Machine-learning estimates, not calculations

[estimated HSE06] sapphire (Al2O3), Fe_Al–V_O: binding energy Eb ((Fe_Al–V_O)²⁺ formed from Fe_Al⁰ + V_O²⁺, isolated defects minus complex) = 0.42 eV
[ML-predicted HSE06] m-ZrO2, Hf_Zr–W_Zr: binding energy Eb ((Hf_Zr–W_Zr)²⁺ formed from Hf_Zr⁰ + W_Zr²⁺, isolated defects minus complex) = 0.05 eV
[surrogate HSE06] alpha-GaN, Si_Ga–Be_i: binding energy Eb ((Si_Ga–Be_i)¹⁺ formed from Si_Ga¹⁺ + Be_i²⁺ + 2 e⁻, isolated defects minus complex) = -0.2 eV
[surrogate HSE06] 3C-SiC in F-43m, Sc on Si's site next to interstitial Fe: binding energy Eb (p-type limit, EF = Ev, isolated defects minus complex) = 1.59 eV